Estimates from a network trained on simulations for known or invented materials (not simulated directly)

At the ML-hybrid DFT (HSE06) level, C6F4ClCu2As5 (Cc) shows a predicted energy band gap of 2.14 eV. At the ML-hybrid DFT (HSE06) level, Zr₄Ga₆TeMoPd₄ (Cm) shows a predicted energy band gap of 0.00 eV. According to ML-G0W0 with spin-orbit coupling, SrZnTe₂ (P2₁) has a predicted energy band gap of 2.44 eV. According to ML-hybrid DFT (HSE06), PdIn₃₁Te₁₆Se₃₂ (Cm) has a predicted energy band gap of 1.10 eV. According to ML-hybrid DFT (HSE06), NaSr₂Nb₃O₁₀ (P2₁/c) has a predicted energy band gap of 3.50 eV. At the ML-hybrid DFT (HSE06) level, MnY₄O₇ (Cmcm) shows a predicted energy band gap of 3.00 eV. According to ML-DD-RSH-CAM with spin-orbit coupling, Ra₃PbS₄ (I4/mmm) has a predicted energy band gap of 2.39 eV. According to ML-hybrid DFT (HSE06), Y₈InBi₅ (I4̄) has a predicted energy band gap of 0.00 eV. According to ML-hybrid DFT (HSE06), KLi₂YCl₆ (R3) has a predicted energy band gap of 6.73 eV. According to ML-hybrid DFT (HSE06), Ba₂SrCaO₄ (P2/m) has a predicted energy band gap of 3.65 eV. At the ML-hybrid DFT (HSE06) level, C18H18O4Bi2 (C2) shows a predicted energy band gap of 3.91 eV. According to ML-HSE06 with spin-orbit coupling, AgBeGaTe3 (Cc) has a predicted energy band gap of 1.43 eV. At the ML-HSE06+D3 level, Sr₂Hg₅Cd₅O₁₀(OH)₂Cl₂ (P2₁/m) shows a predicted energy band gap of 2.37 eV. At the ML-hybrid DFT (HSE06) level, K3Al2In2Sb4As (P21/c) shows a predicted energy band gap of 1.32 eV. According to ML-HSE06+D3, MnGa₂S₅ (Pmn2₁) has a predicted energy band gap of 0.96 eV. According to ML-hybrid DFT (HSE06), Rb₁₈BaSr₃Ag₆I₃₂ (P2₁) has a predicted energy band gap of 4.00 eV.